## Ba4CuO12Re2 in R-3m
ML-r2SCAN+U results
highest longitudinal phonon frequency at gamma: 842 cm-1

## GeH6Mo in R-3
ML-r2SCAN+U and HSE06 results
strongest infrared line: 1543 cm-1